a-Se0.77Te0.17As0.06; ML-r2SCAN+rVV10 (remark: a learned potential made the glass); volumetric mass density: 4.57 g/cc